formula  symmetry  case  method  remark  result
Hf3Al2Au  P4/mmm, #123  -  ML-r2SCAN meta-GGA  -  ρλ 12.4 ×10⁻¹⁶ Ω m²
I41/amd WB(001) on I4/mmm Sr2TiO4(001)  -  -  ML-r2SCAN+rVV10  -  minimum interfacial distance 2.00 Å
Ca2AgF6  P42/mnm, #136  -  ML-r2SCAN meta-GGA  -  average volume per atom 15.6 Å³ per atom
RbSc12Cr2Co8Te  Pm  -  ML-r2SCAN meta-GGA  -  θ_CW 275 K
Ca4Co2In3  P2/m, #10  -  ML-r2SCAN meta-GGA  -  bulk modulus 40 GPa
Er14Al28CrGe14Ir3Rh7  Cmm2, #35  -  ML-r2SCAN meta-GGA  4f moments left out  magnetic moment 0.002 μ_B/atom
SbIr3Se6  P21/m, #11  -  ML-r2SCAN+rVV10 and r2SCAN  -  hole polaron effective mass 0.82 mₑ
TiRh2Si2  P4/mbm, #127  -  ML-r2SCAN meta-GGA  -  elastic stiffness C12 151 GPa
Y3Hf2Nb6GaC7  Pc, #7  -  ML-r2SCAN meta-GGA  -  imaginary part of the interband dielectric function at 1.5 eV 19.8
Mn2Co2IrPdGa2  P-4m2, #115  -  ML-r2SCAN meta-GGA  -  Debye velocity 3.04 km s⁻¹
Fr5Ba5Ta5Se8S12  Cm, #8  -  ML-r2SCAN + spin-orbit coupling  -  r²SCAN bandgap including SOC 1.97 eV
ThCo7Sn7Hg3Rh14  P-3m1  -  ML-r2SCAN meta-GGA  -  imaginary part of the interband dielectric function at 1.5 eV 27.2
MgTi2Zn3O8  P42/ncm, #138  T/K = 300  ML-r2SCAN+U  -  anharmonic phonon linewidth as a percentage of phonon frequency (weighted by heat capacity) 3.45
Ga0.3125In0.6875As/Ga0.75In0.25Sb interface, strained to In0.125Al0.875Sb (001)  -  -  ML-HSE06 + spin-orbit coupling  -  estimated band gap of In0.6875Ga0.3125As 0.147 eV
Sb3AsIr4Rh8  P321, #150  -  ML-r2SCAN meta-GGA  -  D(E_F) with spin-orbit interaction 0.70 per eV per atom
Ca3N2 (calcium nitride)  R-3c, #167  -  ML-r2SCAN meta-GGA  -  estimated smallest direct band-gap energy E_g,dir 1.30 eV
Co4PbBi3  I4/mcm  -  ML-r2SCAN+rVV10  -  absorption cross section per unit volume of a small sphere in water from 700 to 1350 nm 4.04 μm²/μm³
Gd3Sc2TiGe2Te  P3m1, #156  -  ML-r2SCAN meta-GGA  -  longitudinal sound velocity v_L 4.42 km s⁻¹
Tl4AtCl3  Cmmm, #65  -  ML-r2SCAN shifted to the HSE06 gap + spin-orbit coupling  -  absorption threshold for vertical transitions at α = 10 μm⁻¹ 3.04 eV
Mg3PbSe4  P-43m, #215  -  ML-r2SCAN+rVV10  -  largest gap in the phonon spectrum 43 1/cm
LaPt2AlSi  P4/nmm  -  ML-r2SCAN meta-GGA  -  Poisson ratio (ν) 0.377
La6Sc6P17  I-43m, #217  -  ML-r2SCAN meta-GGA  -  phonon free energy at 298 K -3 meV per atom
CaIrGa5  P4/mmm, #123  -  ML-r2SCAN meta-GGA  -  energy of formation including the spin-orbit interaction -0.46 eV atom⁻¹
Nb2Al3  P3m1, #156  -  ML-r2SCAN+rVV10  -  minimum unscreened plasma frequency 2.91 eV